Rough figures, taken from calculations and perturbed at random.

Going by approximate r2SCAN+rVV10 with HSE06 band edges, the valence-band edge of LaCuOSe above that of Ca₃BN₃ for LaCuOSe(101) [P4/nmm] on Ca₃BN₃(110) [P4/mmm] should be 0.24 eV.
For 1L-SnSe₂/1L-CdPSe₃ (remark: this method failed a lab check: barrier for holes), the valence-band edge of CdPSe₃ above that of SnSe₂ expected from approximate r2SCAN+rVV10 with HSE06 band edges is 0.05 eV.
Method: approximate DFT-HSE06; property: metastable trap depth Ec − Et (-/0); structure: a lanthanum–aluminum defect pair (LaHf–AlHf) in monoclinic hafnium oxide (remark: the host may rearrange around Al_Hf–La_Hf(0)); value: about 4.26 eV.
With approximate DFT-r2SCAN, the ΔG_seg at grain boundaries for Pd alloyed with Y (T = 750 K) is -0.19 eV.
When Ga on Si's site next to P on C's site in 4H-SiC (P63mc) (remark: at or just beyond a band edge in HSE06) is treated with approximate DFT-HSE06, the trap level Et − Ev (0/+) is about -0.48 eV.
The entry for N_Si at the GaP/Si(001) heterointerface (1.69×10¹⁴ per cm²) (remark: another sort of site lies lower) records the approximate DFT-r2SCAN E(impurity at interface) − E(impurity in bulk Si) as about -0.6 eV.
Within the approximate DFT-HSE06 approximation, the trap depth Ec − Et (3-/2-) for a vacancy–phosphorus defect pair (VGa–PN) in gallium nitride (remark: P_N–v_Ga can rearrange into a lower defect) takes the value -0.43 eV.
In approximate DFT-HSE06, the energy to transfer the dopant from the GaAs interior to the interface associated with S substituting for As at the Al₀.₂₅Ga₀.₇₅As/GaAs(001) heterointerface (1.56×10¹⁴ per cm²) is about -0.11 eV.
In this work, the migration energy (Em) parallel to [0 0 1] for V_O-mediated C_O diffusion in hafnium oxide (Pca2₁, polar orthorhombic, net charge 0) at the approximate DFT-r2SCAN level is about 1.72 eV.
The value we adopt for the approximate DFT-r2SCAN association energy (positive means attraction) for Ca_Hf′′ + Sr_Hf′′ ⇌ (Ca_Hf–Sr_Hf)′′′′ of Ca on Hf's site next to Sr on Hf's site in monoclinic HfO2 (P21/c) is -0.9 eV.
Estimated conduction-band edge of MgSe above that of Hg₀.₄₃₇₅Cd₀.₅₆₂₅S for Hg0.4375Cd0.5625S/MgSe on InP(001) (approximate HSE06 with spin–orbit coupling): about 1.62 eV.
